Approximate values: calculated results with some random noise added.

Turning to the Si-Si pair (SiZr–SiZr) in monoclinic ZrO2, the approximate PBE0 transition level above valence band (+1/0) amounts to about 1.78 eV.
Property: shift of the electron barrier; system: the S-doped Si0.5Ge0.5/a-Ti0.50(Si,Ge)0.50 junction (wide sample 6, dopant on Si site 3 in layer 3, 4 neighboring Si); approximate HSE06 + SOC value: -0.27 eV.
The table lists the approximate r2SCAN (VASP, relaxed) segregation energy from the bulk for indium replacing silicon at site 4 (surrounded by 2 Hf and 4 Si) in atomic plane 2 of sample 3 of an amorphous Hf0.50Si0.50 contact on silicon as -1.75 eV.
We consider the LaSc0.75In0.25O3/KTa0.25Nb0.75O3 interface on KTa0.25Nb0.75O3(001) (remark: this method failed a lab check: barrier for electrons), for which the approximate dielectric-dependent hybrid + SOC electron barrier from the first layer into the second is -3.20 eV.
With the approximate HSE06 functional, the transition level below conduction band (0/-1) for the P-vacancy pair (PSi–VSi) in 4H-SiC (P63mc) (remark: P_Si–v_Si can rearrange into a lower defect) works out to about 1.02 eV.
